Output of a DFT surrogate for materials that may not exist (not first-principles results).

compound	method	remark	electron barrier [eV]
Co2Si(100) (Pnma)/SrHCl(001) (P4/nmm)	ML-r2SCAN+rVV10 with HSE06 band edges	this method failed a lab check	1.9